crystal, symmetry, method, cohesive energy with spin-orbit coupling [eV/atom]
TiW3S6, #182, ML-r2SCAN+rVV10, 5.72
Ca2Pd2Bi, #71, ML-DFT-r2SCAN, 3.62
ScPd4In, C2/m, ML-DFT-r2SCAN, 4.52
SrMgTeSe, #160, ML-DFT-r2SCAN, 3.66
Y4CoAl3, Pmm2, ML-DFT-r2SCAN, 4.29
Zr9Cr4Si, P63/mmc, ML-DFT-r2SCAN, 5.02
BaCuAsS3, Pmn21, ML-DFT-r2SCAN, 3.90
SrDyInGa2AgPd3, #187, ML-DFT-r2SCAN, 3.89
Mg3Zr, P-3c1, ML-DFT-r2SCAN, 2.66
Pd2AuPb, #6, ML-DFT-r2SCAN, 3.56
TaPNCl7, P21/c, ML-r2SCAN+rVV10, 3.80
CaFeHf2N4, Cmcm, ML-DFT-r2SCAN, 6.16